Compound & Symmetry & Case & Functional & Remark & Result \\
\hline
V$_2$AgS$_4$ homobilayer & - & - & ML-r2SCAN+rVV10 & this method failed a lab check & work of separation W$_{sep}$ 0.438 J/m^2 \\
Sn$_2$TiO$_4$ & Pbam & - & ML-r2SCAN+rVV10 & - & conduction-band effective mass 1.39 m0 \\
monolayer WSSe (S side down) on HfSiS & - & - & ML-r2SCAN+rVV10 with HSE06 band edges & this method failed a lab check & n-type barrier height 0.79 eV \\
W$_2$Te$_3$ & P$\bar{1}$ & - & ML-r2SCAN+rVV10 & - & formation energy from the elements -0.03 eV/atom \\
Fe$_7$O$_{12}$H$_5$ & Cm & - & ML-r2SCAN+U & - & predicted VBM–CBM gap 0.83 eV \\
LuOCl homobilayer & - & - & ML-r2SCAN+rVV10 & this method failed a lab check & work of separation W$_{sep}$ 0.295 J/m^2 \\
Cu$_2$Cr$_2$YLaGe$_4$ & I$\bar{4}$m2 & - & ML-r2SCAN & - & formation energy from the elements -0.51 eV/atom \\
InAs/Zn$_{0.1875}$Cd$_{0.3125}$Mg$_{0.5}$Se heterostructure on InP(001) & - & - & ML-HSE06+SOC & this method failed a lab check & VBM of InAs relative to Zn$_{0.1875}$Cd$_{0.3125}$Mg$_{0.5}$Se 1.39 eV \\
non-crystalline Y$_{0.82}$Si$_{0.11}$Mg$_{0.07}$O$_{1.52}$ & - & - & ML-r2SCAN & a learned potential made the glass & predicted gap with tail states 4.08 eV \\
non-crystalline La$_{0.5}$Ti$_{0.37}$Si$_{0.13}$O$_{1.75}$ & - & - & ML-HSE06 & a learned potential made the glass & predicted gap with tail states 4.75 eV \\
bilayer La$_2$GeI$_2$ (space group 166) & - & - & ML-r2SCAN+rVV10 & this method failed a lab check & work of separation W$_{sep}$ 0.197 J/m^2 \\
InOF(101) deposited on CdSnP$_2$(110), fit 2 & - & - & ML-r2SCAN+rVV10 & this method failed a lab check & W$_{sep}$ 0.95 J/m^2 \\
YScO$_3$ & Pnnm & - & ML-r2SCAN & - & electronic part of the relative permittivity (ε$_{el}$) 4.28 \\
Ni$_4$AlSr$_8$Ge$_3$ & P3m1 & - & ML-HSE06 & - & predicted VBM–CBM gap 0.00 eV \\
NbMg$_2$N$_3$ & C2/c & - & ML-DD-RSH-CAM with spin-orbit coupling & - & predicted VBM–CBM gap 2.62 eV \\
P63/mmc Mg(10-10) on P-6m2 WC(11-20) & - & - & ML-r2SCAN+rVV10 & this method failed a lab check & W$_{sep}$ 2.81 J/m^2 \\
NiNb$_2$N$_6$ & P4/mmm & - & ML-GW (G₀W₀@r2SCAN) & - & predicted VBM–CBM gap 0.20 eV \\
CuLuPbS$_3$ & Cmcm & - & ML-r2SCAN & - & average lattice thermal conductivity κ$_L$ at room temperature without isotope scattering (Boltzmann transport equation, r2SCAN) 1.07 W m-1 K-1 \\
Co$_4$Fe$_2$SrAs$_4$ & P$\bar{6}$m2 & - & ML-r2SCAN & - & compression modulus 107 GPa \\
NaI(110) deposited on cubic ZnS(110) & - & - & ML-r2SCAN+rVV10 & this method failed a lab check & W$_{sep}$ 0.27 J/m^2 \\
Cs7KSi2Se8 & P-43n & - & ML-HSE06 & - & predicted VBM–CBM gap 3.29 eV \\
Sr$_{0.5}$Ca$_{0.5}$Hf$_{0.25}$Sn$_{0.75}$O$_3$/BaSnO$_3$ heterostructure on NaTaO$_3$(001) & - & - & an ML model of a dielectric-dependent hybrid+SOC & this method failed a lab check & CBM of BaSnO$_3$ relative to Sr$_{0.5}$Ca$_{0.5}$Hf$_{0.25}$Sn$_{0.75}$O$_3$ -1.99 eV \\
TmMg(110) deposited on InPO$_4$(011) & - & - & ML-r2SCAN+rVV10 & this method failed a lab check & W$_{sep}$ 3.30 J/m^2 \\
GaBaKP$_2$ & I$\bar{4}$m2 & - & ML-HSEsol & - & predicted VBM–CBM gap 0.82 eV \\
In$_x$Ga$_{1-x}$As (x = 0.6875)/Hg$_{0.125}$Mg$_{0.875}$S$_{0.375}$Se$_{0.625}$ heterostructure on GaAs$_{0.5}$Sb$_{0.5}$(001) & - & - & ML-HSE06+SOC & this method failed a lab check & CBM of Hg$_{0.125}$Mg$_{0.875}$S$_{0.375}$Se$_{0.625}$ relative to In$_{0.6875}$Ga$_{0.3125}$As 0.75 eV \\
RhScBa$_3$O$_6$ & R$\bar{3}$c & - & ML-r2SCAN+U and HSE06 & - & ε(0) 14.3 \\
ScMoLaCaO$_6$ & Pc & (10$\bar{1}$) surface plane & ML-r2SCAN & - & surface formation energy 1.36 J/m^2 \\
Ni(100)/monolayer HfS$_2$ contact & - & - & ML-r2SCAN+rVV10 with HSE06 band edges & this method failed a lab check & n-type barrier height 0.43 eV \\
In(101) deposited on CaCl$_2$(010) & - & - & ML-r2SCAN+rVV10 & this method failed a lab check & W$_{sep}$ 0.24 J/m^2 \\
Cd30Te25S3O2 & P1 & - & ML-r2SCAN & - & r2SCAN high-frequency relative permittivity 7.67 \\
V$_5$Si$_3$(110)/LiC(101) & - & - & ML-r2SCAN+rVV10 with HSE06 band edges & this method failed a lab check & n-type barrier height 0.58 eV \\
Ta$_2$Cr$_5$B & I4/mcm & interchange of one B atom and one Ta atom, charge: 0 & ML-r2SCAN & - & antisite pair formation energy (nearby sites) 3.18 eV \\